{"compound": "copper silicide Cu7Si2", "space_group": "P-3m1, trigonal", "method": "ML-DFT-r2SCAN", "estimated E_g [eV]": 0.00}
{"compound": "Zr3SiC", "space_group": "P3m1", "method": "ML-DFT-PBEsol", "estimated E_g [eV]": 0.00}
{"compound": "sodium iron germanide NaFeGe", "space_group": "P4/nmm, tetragonal", "method": "ML-DFT-r2SCAN", "modulus of elasticity in shear [GPa]": 24.8}
{"compound": "AlLiNi3Si", "space_group": "P2221, orthorhombic", "method": "ML-DFT-r2SCAN", "modulus of elasticity in shear [GPa]": 73}
{"compound": "In0.6875Al0.125Ga0.1875As0.5Sb0.5–GaP heterointerface on GaSb(110)", "method": "ML-HSE06 with spin–orbit coupling", "remark": "this method failed a lab check", "CBO (second layer relative to the first layer) [eV]": -0.33}
{"compound": "amorphous Al55Nb24Hf21 oxide", "method": "ML-r²SCAN+rVV10", "remark": "a learned potential made the glass", "volumetric mass density [g/cc]": 5.17}
{"compound": "Pm-3n V3Si(100) on Ia-3 La2O3(110)", "method": "ML-r²SCAN+rVV10 with HSE06 band edges", "remark": "this method failed a lab check", "barrier height Φ_Bn [eV]": 1.01}
{"compound": "Sr3CaCuPO4", "space_group": "Pnma", "method": "ML-r²SCAN and r²SCAN+rVV10", "static ε_r": 13.9}